At the ML-r2SCAN level, Y2Ru4AlSn3 (P-62m, no. 189) shows a Pugh's ductility index (B/G) of 4.50.

According to ML-r2SCAN, Ti10CoP5 (I422) has a Pugh's ductility index (B/G) of 1.65.

At the ML-r2SCAN level, TiCuMn2 (Fm-3m) shows a Pugh's ductility index (B/G) of 2.06.

According to ML-r2SCAN, SiZrSbAs (P6_3mc, no. 186) has a Pugh's ductility index (B/G) of 1.58.

According to ML-r2SCAN, Y4ThN5 (I4/mmm, no. 139) has a Pugh's ductility index (B/G) of 1.47.

According to ML-r2SCAN, ZrTaOs2 (I-4m2, no. 119) has a Pugh's ductility index (B/G) of 2.72.

At the ML-r²SCAN+rVV10 level, Sn4TeSe4 (I4/m, no. 87) shows a Pugh's ductility index (B/G) of 2.58.

According to ML-r2SCAN, MgGa6Ru9F2 (Pbca, no. 61) has a Pugh's ductility index (B/G) of 2.14.

According to ML-r2SCAN, NaIr2F11 (I4/mcm, no. 140) has a Pugh's ductility index (B/G) of 2.00.

According to ML-r²SCAN+rVV10, AlSbTe (R-3m) has a Pugh's ductility index (B/G) of 1.65.

According to ML-r2SCAN, Rh3Pt5 (P4/mmm, no. 123) has a Pugh's ductility index (B/G) of 2.53.

According to ML-r2SCAN, La2Mn4WGe3 (P-4m2, no. 115) has a Pugh's ductility index (B/G) of 1.56.

According to ML-r2SCAN, Ca12Al4Ag3Ir9 (C2/m) has a Pugh's ductility index (B/G) of 2.27.

According to ML-r2SCAN, SbCu3S4 (I-42m, no. 121) has a Pugh's ductility index (B/G) of 2.61.

According to ML-r2SCAN, YNi2Ag3 (P6/mmm, no. 191) has a Pugh's ductility index (B/G) of 2.62.

At the ML-r2SCAN level, Mg7Ti12BC14 (C2/m, no. 12) shows a Pugh's ductility index (B/G) of 1.37.

At the ML-r2SCAN level, Li3Zr2VN6 (P-1, no. 2) shows a Pugh's ductility index (B/G) of 1.62.

According to ML-r2SCAN, Y3CrAl3Si2 (P-62m, no. 189) has a Pugh's ductility index (B/G) of 1.251.

According to ML-r2SCAN, Mn3Al9Fe2Si4 (P-1, no. 2) has a Pugh's ductility index (B/G) of 1.37.

According to ML-r2SCAN, ZrTaNbIr2W (Fmm2) has a Pugh's ductility index (B/G) of 2.76.

According to ML-r2SCAN, HfZrCoIr (Amm2, no. 38) has a Pugh's ductility index (B/G) of 3.05.

At the ML-r2SCAN level, Y6InGa23NiAg3 (P-4m2) shows a Pugh's ductility index (B/G) of 2.06.

According to ML-r2SCAN, Ba4RuRh2O10 (Cmc2_1, no. 36) has a Pugh's ductility index (B/G) of 2.28.

According to ML-r2SCAN, Ca3In2N3 (I4/mmm, no. 139) has a Pugh's ductility index (B/G) of 1.52.